Surrogate-model predictions for materials that may not exist (not simulated directly):

| compound | space group | system | functional | remark | transition level above valence band (+1/0) [eV] |
|---|---|---|---|---|---|
| Cd4SSe3 | R3m | sulfur on the cadmium site (S_Cd) | ML-r²SCAN+rVV10 with HSE06 band edges | further charges may be stable | 0.38 |